Cu2PdGa (space group Cmcm, no. 63) by ML-r2SCAN meta-GGA -> colour CIELAB (L*) 82.9
Rh4Pt2In2P (space group I4/mmm) by ML-r2SCAN meta-GGA -> colour CIELAB (L*) 82.2